Calculated results with some random noise added

cubic zinc telluride, N replacing Te next to a missing Zn atom (NTe–VZn) / approximate HSE06 hybrid DFT (remark: N_Te–v_Zn(+1) can rearrange into a lower defect; the host may rearrange around N_Te–v_Zn(+1); N_Te–v_Zn can rearrange into a lower defect) / association energy (positive if bound) for ($\mathrm{N_{Te}}$–$\mathrm{V_{Zn}}$)$^{1+}$ formed from $\mathrm{N_{Te}}^{1-}$ + $\mathrm{V_{Zn}}^{0}$ + 2 h⁺ 0.53 eV
2H-molybdenum disulfide [No. 194], Cl replacing S next to O replacing S (ClS–OS) / approximate HSE06 hybrid DFT / association energy (positive if bound) for ($\mathrm{Cl_{S}}$–$\mathrm{O_{S}}$)$^{0}$ formed from $\mathrm{Cl_{S}}^{0}$ + $\mathrm{O_{S}}^{0}$ -0.19 eV
zinc-blende ZnS, Cl replacing S next to Cl replacing S (ClS–ClS) / approximate HSE06 hybrid DFT (remark: the host may rearrange around Cl_S–Cl_S(0)) / association energy (positive if bound) for neutral pair from neutral constituents 1.06 eV
cubic indium phosphide [No. 216], O replacing P next to a missing In atom (OP–VIn) / approximate HSE06 hybrid DFT (remark: O_P–v_In can rearrange into a lower defect; v_In can rearrange into a lower defect) / association energy (positive if bound) for ($\mathrm{O_{P}}$–$\mathrm{V_{In}}$)$^{0}$ formed from $\mathrm{O_{P}}^{1+}$ + $\mathrm{V_{In}}^{1-}$ 1.52 eV
alpha-quartz silica, Al replacing Si next to Zr replacing Si (AlSi–ZrSi) / approximate HSE06 hybrid DFT / association energy (positive if bound) for ($\mathrm{Al_{Si}}$–$\mathrm{Zr_{Si}}$)$^{1-}$ formed from $\mathrm{Al_{Si}}^{1-}$ + $\mathrm{Zr_{Si}}^{0}$ -0.1 eV
bixbyite indium oxide [No. 206], Mg replacing In next to an interstitial F atom ($\mathrm{Mg_{In}}$–$\mathrm{F_{i}}$) / approximate HSE06 hybrid DFT (remark: Mg_In–F_i can rearrange into a lower defect; F_i can rearrange into a lower defect) / association energy (positive if bound) for ($\mathrm{Mg_{In}}$–$\mathrm{F_{i}}$)$^{2-}$ formed from $\mathrm{Mg_{In}}^{1-}$ + $\mathrm{F_{i}}^{1-}$ -0.42 eV
HfZrO4 [Pc], C on O's site next to La on Hf's site, an ordered alloy / approximate HSE06 hybrid DFT / association energy (positive if bound) for neutral pair from neutral constituents 3.31 eV
wurtzite aluminum nitride [No. 186], Ga replacing Al next to Zr replacing Al (GaAl–ZrAl) / approximate HSE06 hybrid DFT / association energy (positive if bound) for ($\mathrm{Ga_{Al}}$–$\mathrm{Zr_{Al}}$)$^{0}$ formed from $\mathrm{Ga_{Al}}^{0}$ + $\mathrm{Zr_{Al}}^{0}$ -0.12 eV
wurtzite GaN [P63mc], C on N's site next to F on N's site / approximate HSE06 hybrid DFT / association energy (positive if bound) for ($\mathrm{C_{N}}$–$\mathrm{F_{N}}$)$^{2+}$ formed from $\mathrm{C_{N}}^{0}$ + $\mathrm{F_{N}}^{2+}$ 0.56 eV
monoclinic hafnium oxide, F replacing O next to Lu replacing Hf (FO–LuHf) / approximate HSE06 hybrid DFT / association energy (positive if bound) for ($\mathrm{F_{O}}$–$\mathrm{Lu_{Hf}}$)$^{1-}$ formed from $\mathrm{F_{O}}^{0}$ + $\mathrm{Lu_{Hf}}^{1-}$ 0.3 eV
wurtzite ZnO [P63mc], In on Zn's site next to interstitial H / approximate HSE06 hybrid DFT / association energy (positive if bound) for ($\mathrm{In_{Zn}}$–$\mathrm{H_{i}}$)$^{2+}$ formed from $\mathrm{In_{Zn}}^{1+}$ + $\mathrm{H_{i}}^{1+}$ -0.63 eV
β-Ga2O3 [C2/m], Al on Ga's site next to N on O's site / approximate HSE06 hybrid DFT / association energy (positive if bound) for neutral pair from neutral constituents -0.16 eV
CuAu-type In$_{0.5}$Ga$_{0.5}$As, Zn replacing Ga next to Zn replacing Ga (ZnGa–ZnGa), ordered alloy / approximate HSE06 hybrid DFT / association energy (positive if bound) for ($\mathrm{Zn_{Ga}}$–$\mathrm{Zn_{Ga}}$)$^{2-}$ formed from $\mathrm{Zn_{Ga}}^{1-}$ + $\mathrm{Zn_{Ga}}^{1-}$ -0.22 eV
zircon-type hafnium silicate, P replacing Si next to an interstitial H atom ($\mathrm{P_{Si}}$–$\mathrm{H_{i}}$) / approximate HSE06 hybrid DFT (remark: some electrons of P_Si–H_i(-4) may be the host's own; some electrons of P_Si(-3) may be the host's own) / association energy (positive if bound) for ($\mathrm{P_{Si}}$–$\mathrm{H_{i}}$)$^{4-}$ formed from $\mathrm{P_{Si}}^{3-}$ + $\mathrm{H_{i}}^{1-}$ 0.22 eV
monoclinic ZrO2 [P21/c], Hf on Zr's site next to N on O's site / approximate HSE06 hybrid DFT / association energy (positive if bound) for ($\mathrm{Hf_{Zr}}$–$\mathrm{N_{O}}$)$^{1-}$ formed from $\mathrm{Hf_{Zr}}^{0}$ + $\mathrm{N_{O}}^{1-}$ 0.14 eV
boron nitride [No. 216], C replacing N next to a missing N atom (CN–VN) / approximate HSE06 hybrid DFT (remark: C_N–v_N can rearrange into a lower defect; v_N can rearrange into a lower defect) / association energy (positive if bound) for ($\mathrm{C_{N}}$–$\mathrm{V_{N}}$)$^{2+}$ formed from $\mathrm{C_{N}}^{0}$ + $\mathrm{V_{N}}^{2+}$ 1.81 eV
ZrSiO4 [I41/amd], F on O's site next to a vacancy of Zr / approximate HSE06 hybrid DFT (remark: the host may rearrange around v_Zr(0)) / association energy (positive if bound) for neutral pair from neutral constituents 5.76 eV
cubic Sc2O3 [Ia-3], Al on Sc's site next to N on O's site / approximate HSE06 hybrid DFT (remark: Al_Sc–N_O(+5) can rearrange into a lower defect; the host may rearrange around Al_Sc–N_O(+5)) / association energy (positive if bound) for Fermi level at the host's own trapped hole's level 0.54 eV
tetragonal rutile tin dioxide, In replacing Sn next to Nb replacing Sn (InSn–NbSn) / approximate HSE06 hybrid DFT / association energy (positive if bound) for Fermi energy at mid-gap 0.87 eV
2H-WS2 [P63/mmc], Cl on S's site next to O on S's site / approximate HSE06 hybrid DFT / association energy (positive if bound) for ($\mathrm{Cl_{S}}$–$\mathrm{O_{S}}$)$^{1+}$ formed from $\mathrm{Cl_{S}}^{1+}$ + $\mathrm{O_{S}}^{0}$ 0.27 eV
rhombohedral perovskite lanthanum aluminate, interstitial H atom next to an interstitial H atom ($\mathrm{H_{i}}$–$\mathrm{H_{i}}$) / approximate HSE06 hybrid DFT / association energy (positive if bound) for neutral pair from neutral constituents 3.35 eV
cubic yttrium oxide [No. 206], F replacing O next to N replacing O (FO–NO) / approximate HSE06 hybrid DFT (remark: F_O–N_O(+5) may not be converged) / association energy (positive if bound) for ($\mathrm{F_{O}}$–$\mathrm{N_{O}}$)$^{5+}$ formed from $\mathrm{F_{O}}^{1+}$ + $\mathrm{N_{O}}^{4+}$ -1.19 eV
InGaZnO4 [P2/m], Al on Ga's site next to a vacancy of Zn, an ordered alloy / approximate HSE06 hybrid DFT (remark: Al_Ga–v_Zn can rearrange into a lower defect) / association energy (positive if bound) for ($\mathrm{Al_{Ga}}$–$\mathrm{V_{Zn}}$)$^{2-}$ formed from $\mathrm{Al_{Ga}}^{0}$ + $\mathrm{V_{Zn}}^{2-}$ 0.21 eV
corundum (alumina), Zn replacing Al next to Zr replacing Al (ZnAl–ZrAl) / approximate HSE06 hybrid DFT / association energy (positive if bound) for ($\mathrm{Zn_{Al}}$–$\mathrm{Zr_{Al}}$)$^{1-}$ formed from $\mathrm{Zn_{Al}}^{1-}$ + $\mathrm{Zr_{Al}}^{0}$ -0.1 eV
4H-silicon carbide, Ga replacing Si next to O replacing C (GaSi–OC) / approximate HSE06 hybrid DFT / association energy (positive if bound) for ($\mathrm{Ga_{Si}}$–$\mathrm{O_{C}}$)$^{0}$ formed from $\mathrm{Ga_{Si}}^{1-}$ + $\mathrm{O_{C}}^{1+}$ 1.18 eV
cubic diamond (carbon), substitutional O next to a lattice vacancy (OC–VC) / approximate HSE06 hybrid DFT / association energy (positive if bound) for neutral pair from neutral constituents 5.39 eV
romarchite (tin monoxide), missing Sn atom next to a missing Sn atom (VSn–VSn) / approximate HSE06 hybrid DFT (remark: the host may rearrange around v_Sn–v_Sn(-2)) / association energy (positive if bound) for ($\mathrm{V_{Sn}}$–$\mathrm{V_{Sn}}$)$^{2-}$ formed from $\mathrm{V_{Sn}}^{2-}$ + $\mathrm{V_{Sn}}^{2-}$ + 2 h⁺ 0.05 eV
cuprous oxide [No. 224], Cl replacing O next to Zn replacing Cu (ClO–ZnCu) / approximate HSE06 hybrid DFT / association energy (positive if bound) for Fermi energy at mid-gap 0.49 eV
hexagonal La2O3 [P-3m1], Al on La's site next to Zr on La's site / approximate HSE06 hybrid DFT / association energy (positive if bound) for ($\mathrm{Al_{La}}$–$\mathrm{Zr_{La}}$)$^{1-}$ formed from $\mathrm{Al_{La}}^{0}$ + $\mathrm{Zr_{La}}^{1-}$ -0.18 eV
2H-WSe2 [P63/mmc], Re on W's site next to a vacancy of W / approximate HSE06 hybrid DFT (remark: the donor level of Re_W is probably too deep) / association energy (positive if bound) for ($\mathrm{Re_{W}}$–$\mathrm{V_{W}}$)$^{1-}$ formed from $\mathrm{Re_{W}}^{1+}$ + $\mathrm{V_{W}}^{2-}$ 1.06 eV
diamond cubic silicon, substitutional Sb next to a Si interstitial ($\mathrm{Sb_{Si}}$–$\mathrm{Si_{i}}$) / approximate HSE06 hybrid DFT / association energy (positive if bound) for ($\mathrm{Sb_{Si}}$–$\mathrm{Si_{i}}$)$^{0}$ formed from $\mathrm{Sb_{Si}}^{1+}$ + $\mathrm{Si_{i}}^{1-}$ -0.12 eV
zinc-blende gallium arsenide [No. 216], Mg replacing Ga next to a missing As atom (MgGa–VAs) / approximate HSE06 hybrid DFT (remark: v_As can rearrange into a lower defect) / association energy (positive if bound) for neutral pair from neutral constituents 1.97 eV